Source of all values: a machine-learned model estimating the named method's output, not calculations or measurements. Some random noise has been added.

With estimated DFT-HSE06, the binding energy (positive if they attract) (between neutral defects) for Zn on Ga's site next to interstitial vanadium in β-Ga2O3 (C2/m) is 4.6 eV.
Using estimated DFT-HSE06, we find that the binding energy (positive if they attract) (between neutral defects) for a substitutional In impurity at the B site complexed with Ni in an interstitial position in cubic BAs (F-43m) is about 0.3 eV.
For interstitial Fe neighboring interstitial Zr in zircon-type hafnium(IV) silicate, estimated DFT-HSE06 gives the binding energy of the complex for neutral pair from neutral constituents (positive = bound) as about 0.09 eV.
The entry for the Li–H complex (Li(La)–H(O)) in hexagonal lanthanum oxide records the estimated DFT-HSE06 binding energy Eb (neutral pair from neutral constituents, positive if bound) as about 1.2 eV.
We consider a pair made of a S interstitial and a vacancy on the Si sublattice in beta-Si3N4, for which the estimated DFT-HSE06 binding energy (positive if they attract) (between neutral defects) is 7.7 eV.
Entry for substitutional indium on the silicon site adjacent to substitutional phosphorus on the oxygen site (In_Si–P_O) in ZrSiO4 (zirconium(IV) silicate) (I4_1/amd, #141): estimated DFT-HSE06 pair binding energy (neutral pair from neutral constituents, positive means attraction) = 2.9 eV.
If you need the complex binding energy (positive = bound) for neutral pair from neutral constituents for As on O's site next to interstitial Co in hexagonal La2O3 (P-3m1), estimated DFT-HSE06 gives 3.6 eV.
With the estimated DFT-HSE06 functional, the pair binding energy (neutral pair from neutral constituents, > 0 is attractive) for the complex formed by a Br dopant on a N site and the Pt interstitial (Br(N)–Pt(i)) in boron nitride (BN) (No. 216) works out to about 1.7 eV.
As for N on O's site next to interstitial Co in HfO2 (Pca21), the binding energy (positive if they attract) (between neutral defects) with estimated DFT-HSE06 comes out at 4.0 eV.
In estimated DFT-HSE06, the neutral complex binding energy associated with a single vanadium adatom in the first coordination shell of one Ti atom adsorbed on the sheet in ML MoSe₂ is 2.7 eV.
The estimated DFT-HSE06 prediction for the pairing energy for neutral pair from neutral constituents (isolated defects minus complex) of Pd on Sn's site next to interstitial Zr in rutile SnO2 (P42/mnm) is 4.56 eV.
Method: estimated DFT-HSE06; property: binding energy (positive if they attract) (between neutral defects); structure: the Zr-Zn pair (Zr_Zn–Zn_i) in ZnTe (No. 216); value: 1.5 eV.
